Properties predicted by machine learning.

We ran ML-r2SCAN+rVV10 on Cmcm TiSi2(010) on Pm-3m BaZrO3(100) (remark: this method failed a lab check) and found that its W_sep is 1.66 J m-2.
We ran ML-r2SCAN+rVV10 on KO(111) grown on CuPN2(100) (remark: this method failed a lab check) and found that its W_sep is 0.99 J m-2.
We ran ML-r2SCAN+rVV10 on SiO2(001) [I-42d] grown on Ba2ZnO3(001) (remark: this method failed a lab check) and found that its W_sep is 2.30 J m-2.
When TiW(110) [bcc (110)] grown on BaWO4(001) is calculated with ML-r2SCAN+rVV10 (remark: this method failed a lab check), the W_sep is 1.72 J m-2.
We ran ML-r2SCAN+rVV10 on Cu2ZnSiTe4(110) grown on Ca2Sn(100) (remark: this method failed a lab check) and found that its W_sep is 1.30 J m-2.
We ran ML-r2SCAN+rVV10 on Mo2N(101) grown on NbRu(101), coincidence cell 3 (remark: this method failed a lab check) and found that its W_sep is 4.95 J m-2.
We ran ML-r2SCAN+rVV10 on Sc2S3(001) grown on LaOF(100), coincidence cell 3 (remark: this method failed a lab check) and found that its W_sep is 1.33 J m-2.
When Co2Si(101) grown on CuGaTe2(110) is calculated with ML-r2SCAN+rVV10 (remark: this method failed a lab check), the W_sep is 2.10 J m-2.
We ran ML-r2SCAN+rVV10 on Ru(0001) grown on AlInP2(100) [zincblende (110)] (remark: this method failed a lab check) and found that its W_sep is 3.01 J m-2.
When Fm-3m HoAs(100) on Pnma LaFeO3(100) is calculated with ML-r2SCAN+rVV10 (remark: this method failed a lab check), the W_sep is 1.26 J m-2.
When ScPdSb(110) grown on RuB2(110), coincidence cell 3 is calculated with ML-r2SCAN+rVV10 (remark: this method failed a lab check), the W_sep is 2.62 J m-2.
When XeF2(101) grown on rhombohedral Al2O3(11-23), coincidence cell 2 is calculated with ML-r2SCAN+rVV10 (remark: this method failed a lab check), the W_sep is 1.15 J m-2.